Q: What does ML-DFT-r2SCAN give for Na3Ac2Tb3HfS11 [Cm]?
A: The m_e* is 0.8 mₑ.

Task: estimate the ML-r2SCAN+rVV10 result for monolayer PtSe2 on Pd(111).
Answer: unrelaxed work of adhesion 1.7 J/m²

Q: What does ML-r2SCAN with HSE06 band edges give for a missing zirconium atom in ZrSiO4 [#88] (remark: further charges may be stable)?
A: The donor level (0/+1) above E_v is 1.2 eV.

Q: What does ML-r2SCAN+rVV10 give for CsPbBiS3 [#44]?
A: The E_form is -0.8 eV per atom.

Q: What does ML-DFT-r2SCAN give for Li3Ga7Sb7N [#136]?
A: The isotope-pure κ_ph at T = 300 K, averaged over directions (BTE, r2SCAN) is 3 W/mK.

Task: estimate the ML-DFT-r2SCAN result for Ru2Re2B2C [#12].
Answer: bulk modulus 334 GPa

Task: estimate the ML-r2SCAN, quasi-harmonic to first order result for Hf4Ti6Al2C7 [#194].
Answer: r2SCAN-calculated average linear thermal expansivity at T = 300 K 6 ×10⁻⁶ K⁻¹

Task: estimate the ML-DFT-HSE06 result for Sc5ZrP6 [#25].
Answer: estimated band-gap energy 0.0 eV

Task: estimate the ML-DFT-r2SCAN result for CrGa2As3C2S12 [#6].
Answer: effective mass of a hole (m*_h) 2.4 mₑ

Q: What does ML-DFT-HSE06 give for Fe2GdF9 [P-1]?
A: The ion-clamped dielectric constant is 2.3.

Q: What does ML-r2SCAN+rVV10 give for V(110) on LaAlO3(10−10) (rhombohedral perovskite structure) (remark: this method failed a lab check)?
A: The work of separation W_sep is 2.1 J/m².

Q: What does ML-DFT-r2SCAN give for ThPS [#129]?
A: The E_form is -1.8 eV per atom.